Estimates for ideal, clean interfaces

{"formula": "ScRh₃(110) (Pm3̄m)/Cu₂SiSe₃(010) (Cc) interface", "xc": "surrogate r2SCAN+rVV10", "remark": "this method failed a lab check: work of separation", "separation work [J m⁻²]": 2.99}
{"formula": "Fm-3m Au(110) on Pm-3m PdCu3(110)", "xc": "surrogate r2SCAN+rVV10", "separation work [J m⁻²]": 2.95}
{"formula": "Cd(0001)/B-ended MgB₂(0001) (aluminium diboride structure) interface", "xc": "surrogate r2SCAN+rVV10", "remark": "this method has passed no lab check, and failed one on pairs that react", "ideal work of separation (W_sep) [J m⁻²]": 2.14}
{"formula": "Cu(111) on YTaO4(−111) (M′-fergusonite structure)", "xc": "surrogate r2SCAN+rVV10", "remark": "this method failed a lab check: a work of adhesion's change between two substrates", "ideal work of separation (W_sep) [J m⁻²]": 0.74}
{"formula": "ZrRh₃(111) (Pm3̄m)/Ta(110) (Im3̄m) interface", "xc": "surrogate r2SCAN+rVV10", "separation work [J m⁻²]": 5.23}
{"formula": "Cu(110) (Fm3̄m)/YZn(100) (Pm3̄m) interface", "xc": "surrogate r2SCAN+rVV10", "separation work [J m⁻²]": 3.44}
{"formula": "LiTl(111) (Pm3̄m)/KO(111) (Cmce) interface", "xc": "surrogate r2SCAN+rVV10", "remark": "this method failed a lab check: work of separation", "separation work [J m⁻²]": 1.07}
{"formula": "ScTe(101̄0) (P6₃/mmc)/InS(010) (Pnnm) interface", "xc": "surrogate r2SCAN+rVV10", "remark": "this method failed a lab check: work of separation", "separation work [J m⁻²]": 0.96}
{"formula": "Pm-3m LuMg(111) on P63/mmc Ti2GaN(0001)", "xc": "surrogate r2SCAN+rVV10", "separation work [J m⁻²]": 2.91}
{"formula": "MgBr₂(0001) (P3̄m1)/SrGa₂Te₄(110) (Cccm) interface", "xc": "surrogate r2SCAN+rVV10", "separation work [J m⁻²]": 0.14}
{"formula": "HfSe₂(0001) (P3̄m1)/Y₂Si₂O₇(110) (C2/m) interface", "xc": "surrogate r2SCAN+rVV10", "separation work [J m⁻²]": 0.4}
{"formula": "SrMg₂N₂(0001) (P3̄m1)/4H SiC(0001)A interface", "xc": "surrogate r2SCAN+rVV10", "separation work [J m⁻²]": 2.86}